Estimates, from a fitted model

Columns: ML-estimated a-axis length [nm]; ML-estimated temperature of fusion [K]; ML-estimated enthalpy of formation [eV per atom]; ML-estimated Young's modulus [GPa]; ML-estimated thermal conductivity [W/(cm K)]
Sm2InMg2 (P4/mbm, #127): 0.86 1189 -0.40 67 0.112
EuYPd (P-6m2): 0.81 1172 -0.62 45.2 0.080
BaSm2MnTe5 (I4/mcm, #140): 0.94 1503 -1.5 54 0.0068
Fe0.31V0.69S2 (P4_2/mnm, #136): 0.444 1168 -0.8 80 0.054
Cu2ZnSnS0.12Se3.88 (I-4, #82): 0.570 1126 -0.50 67 0.0313
MnCuAu6 (Pm-3m, #221): 0.531 1165 -0.07 92 0.466
Zr5.6525Hf0.2975Cr0.85Te2.2 (P-62m): 0.85 1950 -0.63 149 0.0473
MnGaMoRh (Fm-3m): 0.619 1731 -0.34 215 0.127
Li7ZnN4 (P-43n, #218): 0.64 1127 -0.50 136 0.051
LiGdSbF6 (P6_322, #182): 0.609 953 -3.3 58 0.0157
RhTe2Tm6 (P-62m, #189): 0.83 1752 -1.0 78 0.0263
CaAg5 (P6/mmm, #191): 0.568 1169 -0.16 74 1.07
ScTlO2 (P6_3/mmc, #194): 0.333 1664 -2.6 121 0.0266
KLu0.9Al0.1S2 (R-3m): 0.401 1801 -2.1 76 0.0274
MnPdF6 (R-3, #148): 0.508 750 -2.1 55 0.0284
Eu3Co5O12 (Ia-3d): 1.18 1846 -2.2 190 0.059